rhombohedral ordered Mo1.5W0.5O3 (R-3, no. 148), fluorine at the oxygen position
functional: ML-r²SCAN with HSE06 band edges
remark: further charges may be stable
transition level above valence band (+1/0): 1.32 eV

trigonal SnSe2 (tin(IV) selenide) (P-3m1, no. 164), antimony at the tin position
functional: ML-r²SCAN+rVV10 with HSE06 band edges
remark: further charges may be stable
transition level above valence band (+1/0): 0.80 eV